Machine-learning estimates, not calculations

K at an interstitial site and a single W atom replacing Hf on neighbouring sites in o-HfO2 in Pca21 was studied in estimated HSE06, where its binding energy (positive if they attract) (W_Hf(-4) + K_i(-1) → W_Hf–K_i(-5)) equals 1.61 eV.